TlAlGeS3 [No. 11], Mg at the Al position (Mg_Al) by ML-r²SCAN with HSE06 band edges (remark: further charges may be stable) -> transition level above valence band (0/-1) 0.01 eV